Calculated results with some random noise added

Crystal & Symmetry & Case & Method & Remark & Result \\
\hline
HfZrO4 & Pc & substitutional C on the O site and La at a site normally held by Zr side by side, an ordered alloy & approximate HSE06 & - & +1/0 ionization level above the VBM 3.27 eV \\
zircon-type HfSiO4 & - & vacant oxygen site beside an oxygen vacancy & approximate HSE06 & - & position of the -3/-4 level above the VBM 6.74 eV \\
zircon (ZrSiO4) & - & substitutional N on the O sublattice & approximate HSE06 & N_O(+5) can rearrange into a lower defect; N_O(+5) may not be converged; the host may rearrange around N_O(+4); the host may rearrange around N_O(+5) & ε(+5/+4) − E_V 0.49 eV \\
zinc-blende GaAs & - & Sn_Ga substitutional defect directly beside the Cu-on-Ga substitution & approximate HSE06 & - & 0/-1 thermodynamic level (from VBM) 0.68 eV \\
monoclinic HfO2 & - & Ta on the Hf sublattice next to substitutional In on the Hf site & approximate HSE06 & - & -1/-2 thermodynamic level (from VBM) 5.33 eV \\
β-Ga2O3 & C2/m & complex of Ge in place of one Ga atom and N replacing an O atom & approximate HSE06 & the host may rearrange around Ge_Ga–N_O(+3) & +3/+2 thermodynamic level (from VBM) 0.33 eV \\
diamond cubic Si & Fd-3m & single Cr interstitial and Ga at a site normally held by Si on neighbouring sites & approximate HSE06 & - & position of the +1/0 level above the VBM 0.26 eV \\
A-type La2O3 & - & Zr at a site normally held by La paired with the O interstitial at nearest-neighbour distance & approximate HSE06 & the host may rearrange around Zr_La–O_i(-3) & transition level above valence band (-1/-3) 5.39 eV \\
4H-SiC & P63mc & Mg_Si-V_C pair & approximate HSE06 & - & E(-1/-2) − E_VBM 3.14 eV \\
zinc-blende BN & - & C in place of one B atom paired with an O_N substitution & approximate HSE06 & - & +2/+1 level relative to the VBM 1.63 eV \\
orthorhombic Si2N2O & - & P on the Si site & approximate HSE06 & some electrons of P_Si(-3) may be the host's own & -1/-3 charge-state transition energy above the VBM 5.84 eV \\
monoclinic ZrO2 & P21/c & Si on the Zr sublattice directly beside Sc substituting for Zr & approximate HSE06 & some electrons of Sc_Zr–Si_Zr(-2) may be the host's own & energy of the -1/-2 transition above the valence band top 5.07 eV \\
anatase TiO2 & - & Mg_Ti substitution next to Y replacing a Ti atom & approximate HSE06 & - & transition level above valence band (-1/-3) 1.62 eV \\
θ-Al2O3 & - & complex of a vacant O site and a H_i interstitial & approximate HSE06 & the atom fills the vacancy & transition level above valence band (+1/-1) 5.07 eV \\
MgO & Fm-3m & one N atom in place of a host O atom immediately neighbouring an empty Mg lattice site & approximate HSE06 & N_O–v_Mg can rearrange into a lower defect & thermodynamic -1/-2 level above the valence band 2.14 eV \\
fluorite CaF2 & - & O replacing a F atom beside La at a Ca site & approximate HSE06 & - & position of the +1/0 level above the VBM 2.98 eV \\
rhombohedral LaAlO3 & R-3c & nearest-neighbour pair of Sr on the La sublattice and the Mg_Al substitutional defect & approximate HSE06 & - & transition level above valence band (0/-2) -0.04 eV \\
molybdenite (MoS2) & P63/mmc & sulfur vacancy & approximate HSE06 & - & 0/-1 thermodynamic level (from VBM) 1.1 eV \\
zinc-blende ZnSe & - & Al_Zn-H_i complex & approximate HSE06 & - & +2/0 thermodynamic level (from VBM) 0.58 eV \\
cassiterite (SnO2) & - & 1NN complex of Ga substituting for Sn with the O monovacancy & approximate HSE06 & - & thermodynamic charge transition level (+2/+1) from the valence band 0.79 eV \\
bixbyite Y2O3 & - & one F atom in place of a host O atom with F on the O sublattice as its nearest neighbour & approximate HSE06 & - & location of ε(0/-1) above the valence band edge 5.33 eV \\
α-quartz SiO2 & - & nearest-neighbour pair of the O vacancy and the O vacancy & approximate HSE06 & at or just beyond a band edge in HSE06 & ε(-1/-2) − E_V 8.34 eV \\
β-Si3N4 & - & complex of substitutional P on the Si site and Ti on the Si sublattice at nearest-neighbour separation & approximate HSE06 & some electrons of P_Si–Ti_Si(-3) may be the host's own; some electrons of P_Si–Ti_Si(-4) may be the host's own; P_Si–Ti_Si(-4) may not be converged & -3/-4 ionization level above the VBM 5.83 eV \\
w-AlN & - & nearest-neighbor pair of Ga replacing an Al atom and substitutional C on the N sublattice & approximate HSE06 & - & 0/-1 level relative to the VBM 1.38 eV \\
diamond & - & aluminum replacing a carbon atom next to a magnesium atom occupying a carbon site & approximate HSE06 & - & +1/0 ionization level above the VBM 0.52 eV \\
wurtzite GaN & - & single Ca atom replacing Ga directly beside substitutional F on the N site & approximate HSE06 & - & location of ε(+1/-1) above the valence band edge 3.21 eV \\
cubic InP & F-43m & In vacancy & approximate HSE06 & v_In can rearrange into a lower defect & ε(-2/-3) − E_V 0.06 eV \\
zincite (ZnO) & - & complex of a Mg_Zn substitution and nitrogen on the oxygen site & approximate HSE06 & the host may rearrange around Mg_Zn–N_O(+3) & transition level for +3/0 relative to the VBM 0.18 eV \\
cubic AlAs & - & O in place of one As atom & approximate HSE06 & - & transition level above valence band (+1/0) 1.37 eV \\